Estimates, from a fitted model

"Zn1.1Sn0.9N2 [P63mc]","ML-estimated electron affinity E_A","4.51 eV"
"Ba2MgAs2","ML-estimated fundamental band gap","1.11 electron-volts"
"MgSi0.15Ge0.85O3","ML-estimated fundamental band gap","5.40 electron-volts"
"I0.94Br0.06Cl","ML-estimated fundamental band gap","1.49 electron-volts"
"AgCrTe2","ML-estimated electronic permittivity","10.1"
"P213 Pd0.2Fe0.8Ga","ML-estimated elastic constant C12","92 GPa"
"Nb2GeOs","ML-estimated bulk modulus K","260 GPa"
"H2Rh","ML-estimated thermal conductivity","30.9 W/(m K)"
"ZrOsBi","ML-estimated κ_L","18.4 W/(m K)"
"CuSrTeS4","ML-estimated volume per atom","24.0 Å³"
"Fe2.51Al0.26O2S2","ML-estimated fundamental band gap","1.43 electron-volts"
"LuNiCu4","ML-estimated Debye temperature Θ_D","278 K"